triclinic gold indium scandium nitride AuIn24Sc7N32 (space group #1) by ML-DFT-r2SCAN => formation energy from the elements -0.40 eV/atom
Ni with Be in solid solution (850 K) by ML-DFT-r2SCAN => grain-boundary segregation free energy ΔG_seg -0.38 eV
orthorhombic niobium chromium silicide Nb2CrSi6 (space group #21) by ML-DFT-r2SCAN => incompressibility 180 GPa
orthorhombic scandium tin oxide Sc2SnO5 (space group #62), (013) surface plane by ML-DFT-r2SCAN => ionization potential 6.74 eV